Neural-network predictions for materials that may not exist

amorphous Si49B42P9 oxide; ML-r2SCAN meta-GGA (remark: a learned potential made the glass); static dielectric constant 3.71
H37Sb63 glass (ρ = 1.948 g/cm³); ML-r2SCAN meta-GGA (remark: a learned potential made the glass); static dielectric constant 22.3
amorphous Nb52Y27Bi16Sb5 oxide; ML-r2SCAN meta-GGA (remark: a learned potential made the glass); static dielectric constant 22.8
Si0.44N0.56 glass (ρ = 2.565 g/cm³); ML-r2SCAN meta-GGA (remark: a learned potential made the glass); static dielectric constant 7.7
Ta2O5-Y2O3-WO3-Lu2O3 glass (24 mol% Ta2O5, 20.8 mol% Y2O3 and 15.2 mol% Lu2O3, balance WO3); ML-r2SCAN meta-GGA (remark: a learned potential made the glass); static dielectric constant 15.3
TeO2-WO3-P2O5 glass (20.3 mol% WO3 and 7 mol% P2O5, balance TeO2); ML-r2SCAN meta-GGA (remark: a learned potential made the glass); static dielectric constant 21.5
Al2O3-SiO2-HfO2 glass (30.2 mol% HfO2 and 25.8 mol% Al2O3, balance SiO2); ML-r2SCAN meta-GGA (remark: a learned potential made the glass); static dielectric constant 8.4
Al0.53Zr0.29Hf0.15Si0.03OxNy glass (N/(N+O) = 0.46); ML-r2SCAN meta-GGA (remark: a learned potential made the glass); static dielectric constant 17.1
Hf0.75Al0.25OxNy glass (N/(N+O) = 0.44); ML-r2SCAN meta-GGA (remark: a learned potential made the glass); static dielectric constant 20.8
SnO2-MgO-ZnO glass (14 mol% MgO and 11 mol% ZnO, balance SnO2); ML-r2SCAN meta-GGA (remark: a learned potential made the glass); static dielectric constant 14.2
amorphous As29Ge48Se23; ML-r2SCAN meta-GGA (remark: a learned potential made the glass); static dielectric constant 20.7
La0.86Si0.14O1.57 glass; ML-r2SCAN meta-GGA (remark: a learned potential made the glass); static dielectric constant 23.7
SnO2-Ga2O3-In2O3-WO3 glass (19.1 mol% Ga2O3, 8.3 mol% In2O3 and 7.6 mol% WO3, balance SnO2); ML-r2SCAN meta-GGA (remark: a learned potential made the glass); static dielectric constant 14.1
Ga2O3-SnO2-HfO2 glass (29.9 mol% Ga2O3 and 14.3 mol% HfO2, balance SnO2); ML-r2SCAN meta-GGA (remark: a learned potential made the glass); static dielectric constant 13.9
La2O3-WO3-ZrO2-SiO2 glass (33.3 mol% La2O3, 6.7 mol% ZrO2 and 5.3 mol% SiO2, balance WO3); ML-r2SCAN meta-GGA (remark: a learned potential made the glass); static dielectric constant 16.3
amorphous Bi54P17In29; ML-r2SCAN meta-GGA (remark: a learned potential made the glass); static dielectric constant 32.2
Al0.62La0.38OxNy glass (N/(N+O) = 0.34); ML-r2SCAN meta-GGA (remark: a learned potential made the glass); static dielectric constant 16.9
B2O3-Ga2O3-ZrO2 glass (24.6 mol% ZrO2 and 23.7 mol% Ga2O3, balance B2O3); ML-r2SCAN meta-GGA (remark: a learned potential made the glass); static dielectric constant 7.6
Y2O3-HfO2 glass (46 mol% Y2O3, balance HfO2); ML-r2SCAN meta-GGA (remark: a learned potential made the glass); static dielectric constant 19.1
La2O3-SiO2-HfO2-Al2O3 glass (24.6 mol% SiO2, 21.5 mol% HfO2 and 6.2 mol% Al2O3, balance La2O3); ML-r2SCAN meta-GGA (remark: a learned potential made the glass); static dielectric constant 20.0
Ti0.81La0.19O1.905 glass; ML-r2SCAN meta-GGA (remark: a learned potential made the glass); static dielectric constant 30.2
HfO2-SiO2-La2O3-SrO glass (36.6 mol% SiO2, 14.3 mol% La2O3 and 12.6 mol% SrO, balance HfO2); ML-r2SCAN meta-GGA (remark: a learned potential made the glass); static dielectric constant 14.1
amorphous W81Bi19 oxide; ML-r2SCAN meta-GGA (remark: a learned potential made the glass); static dielectric constant 13.5
Ga20S49Te31 glass; ML-r2SCAN meta-GGA (remark: a learned potential made the glass); static dielectric constant 19.0